formula  method  remark  density [g/cm³]
amorphous Hf69Mg21Fe10  ML-r2SCAN meta-GGA  a learned potential made the glass  11.19